According to ML-r²SCAN+rVV10, the (012) surface plane of KLi2Bi (Pmmn, #59) (from the bulk band edges) has an ionization energy of 3.10 eV.
According to ML-HSE06, the (001) surface plane of Cu3PSe2S2 (P-421m, #113) (from the bulk band edges) has an ionization energy of 5.26 eV.
At the ML-r2SCAN level, the (001) surface plane of Y2Zr2O7 (P21, #4) (from the bulk band edges) shows an ionization energy of 6.73 eV.
According to ML-HSE06, the (210) surface plane of ordered In0.25Al0.75P (P-43m, #215) (from the bulk band edges) has an ionization energy of 5.84 eV.
At the ML-r2SCAN level, the (22-1) surface of ZrNbN3 (C2/c) (from the bulk band edges) shows an ionization energy of 5.93 eV.
At the ML-HSE06 level, the (11-2) surface plane of CaCeGeO5 (C2/c, #15) (from the bulk band edges) shows an ionization energy of 7.85 eV.
At the ML-r²SCAN+rVV10 level, the (100) surface plane of Rb2InTe2 (P21/c, #14) (from the bulk band edges) shows an ionization energy of 3.24 eV.
At the ML-HSE06 level, the (001) surface plane of Sr2TiOF6 (Cc, #9) (from the bulk band edges) shows an ionization energy of 8.71 eV.
At the ML-HSE06 level, the (-111) surface of C6H14Cl5MoN2O2 (P-1) (from the bulk band edges) shows an ionization energy of 6.43 eV.
According to ML-HSE06, the (001) surface plane of Si4H14MnCl4As2 (P21/c, #14) (from the bulk band edges) has an ionization energy of 6.97 eV.
According to ML-HSE06, the (11-1) surface plane of Sn2Bi2O7 (C2/m, #12) (from the bulk band edges) has an ionization energy of 6.54 eV.
According to ML-HSE06, the (001) surface plane of SrGa2O4 (Pnma, #62) (from the bulk band edges) has an ionization energy of 6.04 eV.
At the ML-HSE06 level, the (0001) surface plane of Ca2UF6 (P-3, #147) (from the bulk band edges) shows an ionization energy of 4.03 eV.
At the ML-HSE06 level, the (10-10) surface plane of MgNb2O6 (R3, #146) (from the bulk band edges) shows an ionization energy of 8.85 eV.
According to ML-HSE06, the (10-2) surface plane of BaAg2MnV2O8 (C2/c, #15) (from the bulk band edges) has an ionization energy of 6.26 eV.
At the ML-r²SCAN+rVV10 level, the (110) surface plane of HgCd2Te2S (Cmc21, #36) (from the bulk band edges) shows an ionization energy of 5.53 eV.